Rough figures, taken from calculations and perturbed at random.

Next is the magnesium-fluorine pair (Mg_Si–F_i) in 4H-carborundum, where approximate HSE06 puts the binding energy for Mg_Si^{-} + F_i^{+} → (Mg_Si–F_i)^{0} (energy cost of separating the pair) at 1.97 eV.
Note that the approximate HSE06 binding energy for C_N^{-} + P_Si^{+} → (C_N–P_Si)^{0} (energy cost of separating the pair) for the carbon-phosphorus pair (CN–PSi) in disilicon dinitride oxide (Cmc21) is about 1.71 eV.
In the case of the sulfur-hydrogen pair (S_P–H_i) in 3C-gallium(III) phosphide, the metastable (2+/+) defect level below the bottom of the conduction band from approximate HSE06 is about 1.22 eV.
We report the approximate r2SCAN+rVV10 with HSE06 band edges valence band offset of the bottom layer with respect to the top layer for a bilayer with CdI2 on top of PbI2 (remark: this method failed a lab check: barrier for holes) as about -0.07 eV.
Property: metastable (2−/3−) defect level above the top of the valence band; system: the gallium-silicon pair (GaZr–SiZr) in monoclinic zirconium oxide (remark: some electrons of Ga_Zr–Si_Zr(-3) may be the host's own; the host may rearrange around Ga_Zr–Si_Zr(-3)); approximate r2SCAN value: about 4.1 eV.
For a (21-30) Ru grain boundary containing one O atom in each of interstitial voids 1 and 2, the segregation energy per defect expected from approximate r2SCAN (Ansatz, on a learned potential's structure, coarse mesh) is about -2.0 eV.
For the interfacial segregation energy relative to bulk Si0.75Ge0.25 of Ga replacing Ge or Si at the interface between Si0.75Ge0.25 and the Si(110) substrate (1.19×10¹⁴ atoms/cm²) (remark: the alloy is an ordered stand-in), approximate HSE06 yields about 0.0 eV.
The approximate r2SCAN+rVV10 result for the unrelaxed work of adhesion of monolayer SnSe2 on Bi(0001) is 0.43 J/m².
For a ZnTe0.25Se0.75/In0.5625Ga0.4375As0.375P0.625 heterostructure on Ge(110) (remark: this method failed a lab check: barrier for electrons), we find the approximate HSE06 + spin-orbit coupling conduction band offset of the second layer with respect to the first layer to be 0.03 eV.
System: Cu in an interfacial interstitial site of the Ge-on-Si(001) heterostructure (1.69×10¹⁴ atoms/cm²) (remark: another sort of site lies lower); functional: approximate HSE06; segregation energy relative to bulk silicon: about 0.06 eV.
The approximate r2SCAN (Ansatz, on VASP's structure) functional places the ΔΦ_Bn for Sb_Si at the a-Pt0.50Si0.50/Si contact (plane 4, site 1, 4 Si neighbours, sample 1) at -1.1 eV.
Approximate HSE06 predicts the interfacial segregation energy relative to bulk GaAs for Cu as an interstitial at the interface of Al0.5Ga0.5As on GaAs(001) (1.56×10¹⁴ per cm²) to be about -0.2 eV.
Approximate HSE06 (VASP, unrelaxed, k points: 2) puts the ΔΦ_Bn for As for Si in plane 2 (site 3, with 1 Ti, 3 Ge and 1 Si as neighbours) at a contact of amorphous Ti0.33(Si,Ge)0.67 on Si0.5Ge0.5, sample 4 at -0.4 eV.
For P for Ge in plane 4 (site 4, with 1 Ge and 3 Si as neighbours) at a contact of amorphous Ti0.33(Si,Ge)0.67 on Si0.5Ge0.5, sample 2, we find the approximate HSE06 (VASP, unrelaxed) segregation energy E_seg from the bulk to be about -0.44 eV.
As for the tin-nitrogen pair (Sn_Si–N_i) in elemental silicon-I, the binding energy for neutral pair from neutral constituents (energy cost of separating the pair) with approximate HSE06 comes out at 0.26 eV.
